Calculated results with some random noise added

Formula & Space group & System & Functional & (0/−) level relative to the valence band maximum [eV] \\
\hline
polar orthorhombic hafnium oxide & Pca2$_1$, #29 & Sc–Sr complex (ScHf–SrHf) & approximate HSE06 & 0.69 \\